Approximate values: calculated results with some random noise added.

Within approximate r2SCAN, the migration barrier (along [0 1 0]) for Sn(i) migration in β-gallia (charge state +2) comes to about 0.9 eV.
Here the transition level above valence band (0/-1) for the P(Si)-Mg(Si) complex in α-quartz silicon dioxide is given by approximate HSE06 as 1.80 eV.
Within approximate r2SCAN, the top of the highest hop in which the guest moves for the fluorine–vacancy pair moving on the oxygen sublattice in α-quartz germanium oxide (charge state +1) comes to 2.65 eV.
Our approximate r2SCAN estimate of the upper bound on the migration barrier (in all three dimensions) for Be(i) migration in zircon-type hafnium orthosilicate (charge state +2) is about 2.8 eV.
The transition level above valence band (+2/+1) that approximate HSE06 assigns to the C(i)-Ge(Si) complex in 4H-silicon carbide is about 0.29 eV.
Approximate r2SCAN with HSE06 band edges | Ru3W/amorphous SiO2 (remark: a learned potential made the glass; doubtful) | hole barrier | 5.10 eV
Note on the H(i)-P(Ge) complex in α-quartz germanium oxide (P3121) (remark: the host may rearrange around P_Ge–H_i(0); the host may rearrange around H_i(-1)): binding energy (positive if they attract) (P_Ge(+1) + H_i(-1) → P_Ge–H_i(0)) with approximate r2SCAN is about 0.80 eV.
System: monolayer SnSe2 on Nb(110) (remark: the sheet didn't stay whole); functional: approximate r2SCAN+rVV10; unrelaxed work of separation: 6.0 J/m².
